Machine-learning estimates, not calculations

## c-Si, Cr interstitial paired with one Co atom in an interstitial position at nearest-neighbour distance
ML-estimated HSE06 results
remark: shallow levels aren't counted
ε(+1/0) above the valence band maximum: 1.14 eV

## CuAu-I ordered InGaAs2 in P-4m2, yttrium atom occupying an indium site next to an indium vacancy, an ordered alloy
ML-HSE06 results
remark: shallow levels aren't counted
0/-1 level, VBM-referenced: 0.12 eV